Formula & Space group & Theory & c$_{v}$ at 298 K [kJ/(kg K)] \\
\hline
Ir$_{2}$BiO$_{7}$ & Imma & ML-r2SCAN & 0.268 \\
NiCaGe$_{2}$O$_{6}$ & C2/c & ML-r²SCAN+U & 0.544 \\